Approximate values from a learned model for real and hypothetical materials (not first-principles results).

Within ML-r²SCAN+rVV10 with HSE06 band edges, tetragonal PtS(100) on rhombohedral Bi2GeTe4(0001) is found to have an E_v(film) - E_v(substrate) of 0.2 eV.
CoCr2GeO6 (R3) was studied in ML-PBEsol+U (remark: without LO-TO splitting), where its highest Γ-point phonon frequency equals 679 cm-1.
Al22Si13.2Sc4.8O46.8N13.2 glass was studied in ML-r²SCAN+rVV10 (remark: a learned potential made the glass), where its formation energy per atom (E_form) equals -2.7 eV atom⁻¹.
Within ML-DFT (r2SCAN), LaYMo2Ga4 (Pm, No. 6) is found to have a K_0 of 102 GPa.